Machine-learning estimates, not calculations

| formula | system | method | remark | result |
|---|---|---|---|---|
| hafnon (HfSiO4) | Be-on-Hf substitution with Ti at a site normally held by Si as its nearest neighbour | ML-predicted HSE06 | shallow levels aren't counted | -1/-2 thermodynamic level below the CBM 5.77 eV |
| zircon, ZrSiO4 | Mg_Si-V_Zr pair | ML-estimated HSE06 | shallow levels aren't counted | transition level below conduction band (-2/-4) 4.14 eV |